Estimated by a model fitted to DFT

## α-Al2O3, In_Al-Sn_Al pair
ML-predicted HSE06 results
binding energy when E_F lies at the valence band's top: -0.18 eV

## ZB InP, Y replacing an In atom beside a B atom occupying an In site
ML-HSE06 results
energy gain upon B_In(0) + Y_In(0) → B_In–Y_In(0): 0.12 eV

## beta-Si3N4, In_Si-C_i complex
surrogate HSE06 results
binding energy with pair and constituents neutral: 2.72 eV

## polar orthorhombic HfO2, C on O's site next to Sn on Hf's site
ML-predicted HSE06 results
remark: shallow levels aren't counted
ε(-2/-4) − E_V: 5.3 eV